Learned estimates of DFT results for real and hypothetical materials.

ML-r²SCAN gives AgON (C2/m) (temperature: 300 K) a τ_median of heat-conducting phonons of 2.69 ps.
ML-r²SCAN gives Sr2Ir4LaSb3 (P3m1) an optical reflectivity R at 633 nm of 45.8 %.
ML-r²SCAN predicts that SrLaAgZn (F-43m) has an average interband contribution to Im(ε) in the 800–2500 nm range of 31.1.
ML-r²SCAN gives MgRh2SnO6 (R3) a centroid of the phonon DOS of 396 1/cm.
ML-r²SCAN gives LaTi2Ga4 (I4/mmm) a longitudinal elastic wave velocity (vl) of 4.98 km/s.
ML-r2SCAN+U shifted to the HSE06 gap predicts that Ce2YPbW5O20 (P-1) has an absorption threshold for vertical transitions at α = 10 μm⁻¹ of 3.80 eV.
ML-r²SCAN predicts that TiAu5Rh2 (I4/mmm) has an absorption cross section per unit volume of a small sphere in water from 700 to 1350 nm of 3.24 μm²/μm³.
ML-r²SCAN predicts that Mg3P3N7 (P2/c) has an electron polaron binding energy Ep of 161 meV.